Learned estimates of DFT results for real and hypothetical materials:

[ML-r²SCAN] urusovite (CuAlO(AsO4)), neutral Va_O, O-rich chemical potentials: E_form = 2.68 eV
[ML-r²SCAN] Ag2HgSnBr4 (space group I-42m, no. 121): formation enthalpy = -0.43 eV atom⁻¹